# A fitted model's guesses for possibly hypothetical materials

ML-r2SCAN meta-GGA run on Al2O3 with a largely disordered Si3Pt overlayer (remark: a learned potential made the glass) finished: rigid work of separation = 2.08 J m-2
ML-r2SCAN meta-GGA run on ZrO2 with a W3Pt overlayer, interfacial oxygen 4.5 nm⁻² (remark: a learned potential made the glass) finished: rigid work of separation = 3.33 J m-2
ML-r2SCAN meta-GGA run on HfSiO4 with an OsCa overlayer, interfacial oxygen 4.5 nm⁻² (remark: a learned potential made the glass) finished: rigid work of separation = 2.08 J m-2
ML-r2SCAN meta-GGA run on ZrO2 with a crystalline Hf3TiC4 overlayer, interfacial oxygen 7 nm⁻² (remark: a learned potential made the glass) finished: rigid work of separation = 3.23 J m-2
ML-r2SCAN meta-GGA run on HfO2 with a crystalline HfLaN2 overlayer, interfacial oxygen 7 nm⁻² (remark: a learned potential made the glass) finished: rigid work of separation = 3.83 J m-2
ML-r2SCAN meta-GGA run on Al2O3 with a La3Ru overlayer (remark: a learned potential made the glass) finished: rigid work of separation = 2.77 J m-2
ML-r2SCAN meta-GGA run on Al2O3 with a V3Tc overlayer, interfacial oxygen 4.5 nm⁻² (remark: a learned potential made the glass) finished: rigid work of separation = 2.44 J m-2
ML-r2SCAN meta-GGA run on Al2O3 with a largely disordered Al3Ru overlayer (remark: a learned potential made the glass) finished: rigid work of separation = 2.16 J m-2
ML-r2SCAN meta-GGA run on ZrO2 with a SrHf overlayer (remark: a learned potential made the glass) finished: rigid work of separation = 3.12 J m-2
ML-r2SCAN meta-GGA run on ZrO2 with a crystalline PtC overlayer (remark: a learned potential made the glass) finished: rigid work of separation = 1.94 J m-2
ML-r2SCAN meta-GGA run on ZrO2 with a NbCa overlayer (remark: a learned potential made the glass) finished: rigid work of separation = 3.25 J m-2
ML-r2SCAN meta-GGA run on HfO2 with a crystalline YZrN2 overlayer, interfacial oxygen 7 nm⁻² (remark: a learned potential made the glass) finished: rigid work of separation = 3.41 J m-2
ML-r2SCAN meta-GGA run on ZrO2 with a Hf3N overlayer (remark: a learned potential made the glass) finished: rigid work of separation = 4.14 J m-2
ML-r2SCAN meta-GGA run on Co3Bi on amorphous Al2O3 (remark: a learned potential made the glass) finished: rigid work of separation = 0.15 J m-2
ML-r2SCAN meta-GGA run on Y3Ir on amorphous Al2O3 with 4.5 O/nm² between them (remark: a learned potential made the glass) finished: rigid work of separation = 3.17 J m-2
ML-r2SCAN meta-GGA run on ZrO2 with a BiOs overlayer (remark: a learned potential made the glass) finished: rigid work of separation = 0.13 J m-2
ML-r2SCAN meta-GGA run on HfO2 with a largely disordered Nb3Ni overlayer, interfacial oxygen 2 nm⁻² (remark: a learned potential made the glass) finished: rigid work of separation = 3.33 J m-2
ML-r2SCAN meta-GGA run on largely disordered TiPt on amorphous Al2O3 with 7 O/nm² between them (remark: a learned potential made the glass) finished: rigid work of separation = 3.12 J m-2
ML-r2SCAN meta-GGA run on largely disordered Ti3Sc on amorphous Al2O3 (remark: a learned potential made the glass) finished: rigid work of separation = 4.66 J m-2
ML-r2SCAN meta-GGA run on crystalline HfVN2 on amorphous ZrO2 (remark: a learned potential made the glass) finished: rigid work of separation = 2.59 J m-2
ML-r2SCAN meta-GGA run on ZrO2 with a crystalline Hf3WC4 overlayer, interfacial oxygen 2 nm⁻² (remark: a learned potential made the glass) finished: rigid work of separation = 4.16 J m-2
ML-r2SCAN meta-GGA run on SiO2 with a crystalline SiTiN2 overlayer (remark: a learned potential made the glass) finished: rigid work of separation = 1.30 J m-2
ML-r2SCAN meta-GGA run on HfO2 with a crystalline Mg3Mo overlayer (remark: a learned potential made the glass) finished: rigid work of separation = 2.35 J m-2
ML-r2SCAN meta-GGA run on PdTi on amorphous HfSiO4 with 7 O/nm² between them (remark: a learned potential made the glass) finished: rigid work of separation = 2.44 J m-2
ML-r2SCAN meta-GGA run on HfO2 with a CaMo overlayer, interfacial oxygen 4.5 nm⁻² (remark: a learned potential made the glass) finished: rigid work of separation = 3.02 J m-2
ML-r2SCAN meta-GGA run on crystalline IrCd on amorphous HfO2 with 4.5 O/nm² between them (remark: a learned potential made the glass) finished: rigid work of separation = 2.55 J m-2
ML-r2SCAN meta-GGA run on Al2O3 with a crystalline Mo3AlC4 overlayer, interfacial oxygen 7 nm⁻² (remark: a learned potential made the glass) finished: rigid work of separation = 2.12 J m-2
ML-r2SCAN meta-GGA run on Al2O3 with a largely disordered CaTi overlayer (remark: a learned potential made the glass) finished: rigid work of separation = 3.89 J m-2
ML-r2SCAN meta-GGA run on Co3Zr on amorphous HfO2 (remark: a learned potential made the glass) finished: rigid work of separation = 3.01 J m-2
ML-r2SCAN meta-GGA run on HfO2 with a crystalline MoScC2 overlayer (remark: a learned potential made the glass) finished: rigid work of separation = 2.14 J m-2
ML-r2SCAN meta-GGA run on crystalline TaAlC2 on amorphous ZrO2 with 4.5 O/nm² between them (remark: a learned potential made the glass) finished: rigid work of separation = 3.75 J m-2
ML-r2SCAN meta-GGA run on SiO2 with an Ir3V overlayer (remark: a learned potential made the glass) finished: rigid work of separation = 0.89 J m-2